Neural-network predictions for materials that may not exist.

[ML-r2SCAN meta-GGA] Co2Ge3O3 (P3): hole mass (in the ab plane) = 1.70 m_e
[ML-r2SCAN with HSE06 band edges] CdP2 (Pna21), Si on P's site (remark: further charges may be stable): transition level below conduction band (0/-1) = 1.47 eV